cubic Sc₃Ti₂Zn₅B₁₀ (Fm3̄m, cubic)
functional: ML-DFT-r2SCAN
interband ε2 at 1.25 eV: 23.5

cubic MgNiBi (F4̄3m, cubic)
functional: ML-DFT-r2SCAN
interband ε2 at 1.25 eV: 4.88

hexagonal IrNb₃S₆ (P6₃22, hexagonal)
functional: ML-DFT-r2SCAN
interband ε2 at 1.25 eV: 12.7

orthorhombic RhPtZn₆ (Aea2, orthorhombic)
functional: ML-DFT-r2SCAN
interband ε2 at 1.25 eV: 25.2

LaMg2As2 (P-3m1)
functional: ML-DFT-r2SCAN
interband ε2 at 1.25 eV: 3.01

tetragonal Ca₂RhRu₃Ge₄ (P4̄m2, tetragonal)
functional: ML-DFT-r2SCAN
interband ε2 at 1.25 eV: 18.9

orthorhombic ScPd₂Si (Pnma, orthorhombic)
functional: ML-DFT-r2SCAN
interband ε2 at 1.25 eV: 26.7

monoclinic Sc₂Ti₈B₄As₂S₅ (P2/m, monoclinic)
functional: ML-DFT-r2SCAN
interband ε2 at 1.25 eV: 19.4

hexagonal CaCu₃PdC (P6/mmm, hexagonal)
functional: ML-DFT-r2SCAN
interband ε2 at 1.25 eV: 17.8

SrPt2InGe (I4mm)
functional: ML-DFT-r2SCAN
interband ε2 at 1.25 eV: 18.7

YScNiRu (P4mm)
functional: ML-DFT-r2SCAN
interband ε2 at 1.25 eV: 27.1

orthorhombic Ba₂Pd₅Pt₅ (Pmmm, orthorhombic)
functional: ML-DFT-r2SCAN
interband ε2 at 1.25 eV: 33.2

cubic YSc₂SbAs₂ (Fm3̄m, cubic)
functional: ML-DFT-r2SCAN
interband ε2 at 1.25 eV: 14.1

hexagonal Sc₃Ru₃S₂P (P6̄2m, hexagonal)
functional: ML-DFT-r2SCAN
interband ε2 at 1.25 eV: 13.9

rhombohedral Sc₂MgRh₄Ga (R3̄m, rhombohedral)
functional: ML-DFT-r2SCAN
interband ε2 at 1.25 eV: 31.5

rhombohedral Sr₃GaCu₃Sb₉Au₉ (R3m, rhombohedral)
functional: ML-DFT-r2SCAN
interband ε2 at 1.25 eV: 21.3

tetragonal VW₅Co₆ (P4/mmm, tetragonal)
functional: ML-DFT-r2SCAN
interband ε2 at 1.25 eV: 40.6

tetragonal Y₃Zn₂ (P4/mbm, tetragonal)
functional: ML-DFT-r2SCAN
interband ε2 at 1.25 eV: 28.7

Ni2PtGe4 (R-3m)
functional: ML-DFT-r2SCAN
interband ε2 at 1.25 eV: 22.5

triclinic La₈Gd₃Ti₁₂In₂Fe₁₆ (P1, triclinic)
functional: ML-DFT-r2SCAN
interband ε2 at 1.25 eV: 33.2

orthorhombic Zr₅Pd (Cmmm, orthorhombic)
functional: ML-DFT-r2SCAN
interband ε2 at 1.25 eV: 39.1

tetragonal Ti₂CrPd (P4/mmm, tetragonal)
functional: ML-DFT-r2SCAN
interband ε2 at 1.25 eV: 30.0

tetragonal Ti₂FeIr₂CuGa₂ (P4̄m2, tetragonal)
functional: ML-DFT-r2SCAN
interband ε2 at 1.25 eV: 23.0

monoclinic La₂YCu (C2/m, monoclinic)
functional: ML-DFT-r2SCAN
interband ε2 at 1.25 eV: 37.2

orthorhombic Hf₃Sc₃Zn₆InPt (Amm2, orthorhombic)
functional: ML-DFT-r2SCAN
interband ε2 at 1.25 eV: 28.6

tetragonal Cu₂NiPt₄Ti₃ (P4̄m2, tetragonal)
functional: ML-DFT-r2SCAN
interband ε2 at 1.25 eV: 32.6

monoclinic LaMg₃Hf₂ (C2/m, monoclinic)
functional: ML-DFT-r2SCAN
interband ε2 at 1.25 eV: 36.9

cubic FeIrZnIn (F4̄3m, cubic)
functional: ML-DFT-r2SCAN
interband ε2 at 1.25 eV: 25.1

tetragonal BaHoMn₂AsPt₃ (P4/mmm, tetragonal)
functional: ML-DFT-r2SCAN
interband ε2 at 1.25 eV: 19.2

hexagonal SrY₂Ga₆ (P6/mmm, hexagonal)
functional: ML-DFT-r2SCAN
interband ε2 at 1.25 eV: 16.7

hexagonal Sc₄YSiP₂ (P6̄m2, hexagonal)
functional: ML-DFT-r2SCAN
interband ε2 at 1.25 eV: 15.7

monoclinic Mo₃IrZn₃Ge₂ (C2, monoclinic)
functional: ML-DFT-r2SCAN
interband ε2 at 1.25 eV: 24.8